Rough figures, taken from calculations and perturbed at random.

The approximate HSE06 number for the binding energy of the complex ($\mathrm{Na_{Zn}}$′ + $\mathrm{H_{i}}$′ ⇌ ($\mathrm{Na_{Zn}}$-$\mathrm{H_{i}}$)′′, energy released on pairing) of Na on Zn's site next to interstitial H in zinc-blende ZnS (F-43m) is -0.24 eV.
Entry for Ga incorporated on Ge or Si sites at the boundary between the Si$_{0.75}$Ge$_{0.25}$ layer and the underlying Si(110) (0.6·10¹⁴ at./cm²) (remark: the alloy is an ordered stand-in): approximate r2SCAN interfacial segregation energy (Si bulk reference) = -0.13 eV.
Approximate r2SCAN+rVV10 with HSE06 band edges puts the p-type Schottky barrier height for ZrSe$_3$ monolayer contacted by ZrSiSe (remark: this method failed a lab check: a barrier's change between two contacts, against spectra) at about 1.0 eV.
As for P-62m Pd2Si(11-21) on I4122 CdAs2(110) (remark: this method failed a lab check: a barrier's change between two metals on one substrate), the n-type Schottky barrier height with approximate r2SCAN+rVV10 with HSE06 band edges comes out at 0.17 eV.
Within approximate r2SCAN, the migration energy barrier E$_m$ parallel to the (0 0 1) plane for $\mathrm{Sn_{i}}$ migration in hexagonal MoS$_2$ (No. 194, bulk 2H, 2+ charge state) (remark: r2SCAN's barrier changed by -0.30 eV from the smaller supercell to the larger, so it may not be converged in the cell's size) comes to about 1.56 eV.
For a cubic CoSi(110)/cubic AcH$_2$(110) stack, the work of separation W$_{sep}$ expected from approximate r2SCAN+rVV10 is 2.78 J/m².
This section concerns the junction between β-AlIn$_{0.5}$Ga$_{0.5}$O$_3$ and β-Al$_{0.25}$In$_{0.25}$Ga$_{1.5}$O$_3$ on β-Ga$_2$O$_3$(010), whose CBM of the second layer relative to the first layer in approximate dielectric-dependent hybrid + SOC is -0.14 eV.
